# ML estimates for known or invented materials (not simulated directly)

| Compound | Space group | Functional | Remark | Highest-frequency Γ mode without LO–TO splitting [cm-1] |
|---|---|---|---|---|
| BaZn(O2)2 | I-42d | ML-r2SCAN meta-GGA | without LO-TO splitting | 907 |
| zinc tin fluoride ZnSn2F6 | P2_1/c | ML-r2SCAN meta-GGA | without LO-TO splitting | 491 |
| intermetallic SrHg5 | C2/m | ML-r2SCAN meta-GGA | without LO-TO splitting | 132 |
| ordered MgTe0.875S0.125 | Fm-3m | ML-r2SCAN+rVV10 | without LO-TO splitting | 272 |